(101)-oriented monoclinic Pd$_{2}$YP$_{2}$ surface (P2/m)
functional: ML-BEEF-vdW, on RPBE's structures
adsorption energy of H by BEEF-vdW: -0.01 eV

Sc3TiCu4 (P4/mmm)
functional: ML-r2SCAN
plasma frequency: 4.14 eV

WSSe homobilayer
functional: ML-r2SCAN+rVV10
remark: this method failed a lab check
work of separation: 0.353 J/m²

TcIrSi3 (P-4c2)
functional: ML-r2SCAN
energy of formation: -0.60 eV per atom

orthorhombic Cd$_{4}$SeS$_{3}$ (Pmm2)
functional: ML-r2SCAN+rVV10
hole mass: 0.76 m_e

monoclinic Ga$_{3}$VB$_{4}$ (Pm)
functional: ML-PBEsol
estimated band gap: 0.00 eV

orthorhombic VCa$_{2}$O$_{3}$ (Immm), V–Ca antisite pair, charge: 0
functional: ML-r2SCAN
energy to exchange two nearby atoms: 2.37 eV

trigonal Ti$_{2}$AlAgO$_{6}$ (P$\bar{3}$m1)
functional: ML-r2SCAN and HSE06
electronic permittivity: 4.51